formula	method	remark	unrelaxed work of separation [J/m²]
Al₃Mn/a-SiO₂ gate stack	ML-r²SCAN	a learned potential made the glass	0.59
AgRe/a-SiO₂ gate stack	ML-r²SCAN	a learned potential made the glass	0.28
Ni₃In/a-SiO₂ gate stack	ML-r²SCAN	a learned potential made the glass	0.21
W₃Cd/a-Al₂O₃ gate stack, interfacial oxygen 2 nm⁻²	ML-r²SCAN	a learned potential made the glass	1.82
crystalline Ta₃ZrN₄/a-ZrO₂ gate stack, interfacial oxygen 2 nm⁻²	ML-r²SCAN	a learned potential made the glass	3.78
crystalline Zr₃MoC₄/a-Al₂O₃ gate stack	ML-r²SCAN	a learned potential made the glass	1.41
Fe₃Ir/a-ZrO₂ gate stack	ML-r²SCAN	a learned potential made the glass	2.34
WPd/a-HfO₂ gate stack	ML-r²SCAN	a learned potential made the glass	1.57
BeY/a-HfO₂ gate stack	ML-r²SCAN	a learned potential made the glass	3.53
crystalline Sc₃NbC₄/a-HfSiO₄ gate stack, interfacial oxygen 7 nm⁻²	ML-r²SCAN	a learned potential made the glass	1.80
crystalline NbTiN₂/a-HfSiO₄ gate stack	ML-r²SCAN	a learned potential made the glass	1.06
crystalline W₃Ta/a-Al₂O₃ gate stack, interfacial oxygen 2 nm⁻²	ML-r²SCAN	a learned potential made the glass	2.31
PtBe/a-SiO₂ gate stack	ML-r²SCAN	a learned potential made the glass	1.22
Sr₃Ru/a-Al₂O₃ gate stack, interfacial oxygen 7 nm⁻²	ML-r²SCAN	a learned potential made the glass	2.27
NiHf on amorphous HfO2	ML-r²SCAN	a learned potential made the glass	3.50
crystalline Fe/a-HfO₂ gate stack	ML-r²SCAN	a learned potential made the glass	2.09
Ta₃Lu/a-Al₂O₃ gate stack	ML-r²SCAN	a learned potential made the glass	3.41
Nb₃Pb/a-HfO₂ gate stack, interfacial oxygen 2 nm⁻²	ML-r²SCAN	a learned potential made the glass	2.23
CdNb/a-HfO₂ gate stack	ML-r²SCAN	a learned potential made the glass	0.84
Os₃W/a-HfSiO₄ gate stack, interfacial oxygen 7 nm⁻²	ML-r²SCAN	a learned potential made the glass	1.03
W₃Nb/a-ZrO₂ gate stack	ML-r²SCAN	a learned potential made the glass	3.28
largely disordered Zn₃Hf/a-HfO₂ gate stack, interfacial oxygen 4.5 nm⁻²	ML-r²SCAN	a learned potential made the glass	3.84
BaSb/a-Al₂O₃ gate stack, interfacial oxygen 7 nm⁻²	ML-r²SCAN	a learned potential made the glass	2.35
crystalline Ta₃WN₄/a-HfO₂ gate stack, interfacial oxygen 4.5 nm⁻²	ML-r²SCAN	a learned potential made the glass	4.30